Estimated by a model fitted to DFT

beta-Si3N4 in P63/m, Zr on Si's site next to interstitial C by ML-predicted HSE06 (remark: shallow levels aren't counted) -> transition level ε(+/2+) measured from the VBM 0.98 eV
diamond cubic Si in Fd-3m, N on Si's site next to Pd on Si's site by ML-estimated HSE06 -> Eb (positive means attraction) for N_Si^{+} + Pd_Si^{0} -> (N_Si–Pd_Si)^{+} 1.5 eV